Machine-learning estimates for real and hypothetical materials (not first-principles results).

The (10-2) facet of CrMn2O6Te (space group P21) was studied in ML-r²SCAN+U, where its ionisation energy equals 5.3 eV.
The (010) surface of Ag2MgSiSe3S (space group Pc) was studied in ML-r2SCAN, where its ionisation energy equals 5.8 eV.
The (11-20) surface of YPF6 (space group R-3) was studied in ML-r²SCAN+rVV10, where its ionisation energy equals 7.2 eV.
Within ML-r2SCAN, the (11-1) facet of MnHC2O3 (space group P21/c) is found to have an ionisation energy of 5.1 eV.
Within ML-r2SCAN, the (120) facet of CrMo2N9Y3 (space group P4/m) is found to have an ionisation energy of 4.8 eV.
Within ML-r²SCAN+U, the (100) facet of O16Si3Ti3Zn4 (space group P1) is found to have an ionisation energy of 7.4 eV.
The (100) facet of GeKLiMgTe4 (space group I-4) was studied in ML-r²SCAN+rVV10, where its ionisation energy equals 5.6 eV.
The (10-11) facet of zinc metasilicate (space group P63/mmc) was studied in ML-r2SCAN, where its ionisation energy equals 6.7 eV.
Within ML-r2SCAN, the (10-11) facet of ordered Cs0.75K0.25ThSnP3 (space group P3m1) is found to have an ionisation energy of 3.8 eV.
Within ML-r²SCAN+rVV10, the (102) surface of CdSiAsP (space group I212121) is found to have an ionisation energy of 5.5 eV.
Within ML-r2SCAN, the (10-11) facet of BiO12Sc2Sr4Y (space group R-3) is found to have an ionisation energy of 4.4 eV.
The (110) facet of Fe2O13V4 (space group Fdd2) was studied in ML-r²SCAN+U+rVV10, where its ionisation energy equals 8.1 eV.
The (11-20) surface of MgCdTeS (space group P3m1) was studied in ML-r2SCAN, where its ionisation energy equals 5.7 eV.
The (010) facet of Ag2CdGeTe4 (space group Pmn21) was studied in ML-r2SCAN, where its ionisation energy equals 5.0 eV.
The (010) facet of Al3As3MgSe (space group Pmn21) was studied in ML-r2SCAN, where its ionisation energy equals 5.4 eV.
The (011) facet of GeLaMnO5 (space group Pbam) was studied in ML-r2SCAN, where its ionisation energy equals 5.0 eV.
Within ML-r2SCAN, the (112) facet of Au2Cs9I5S3 (space group Cmcm) is found to have an ionisation energy of 3.4 eV.
Within ML-r2SCAN, the (100) facet of Ba2CuInS4 (space group Pna21) is found to have an ionisation energy of 4.1 eV.
The (100) surface of InAsO4 (space group I41md) was studied in ML-r2SCAN, where its ionisation energy equals 7.6 eV.
Within ML-r2SCAN, the (010) facet of Ba7N6Si (space group Pbcn) is found to have an ionisation energy of 1.6 eV.
The (110) facet of BaO2Rb2 (space group I4/mmm) was studied in ML-r²SCAN+U, where its ionisation energy equals 2.6 eV.
The (10-2) facet of C15H17F2NO2 (space group P21) was studied in ML-r²SCAN+rVV10, where its ionisation energy equals 5.5 eV.
The (001) facet of AsHHgO5Zn (space group Pnma) was studied in ML-r²SCAN+rVV10, where its ionisation energy equals 7.0 eV.
Within ML-r2SCAN, the (010) facet of Ba26HfO40Zn12 (space group Cm) is found to have an ionisation energy of 3.1 eV.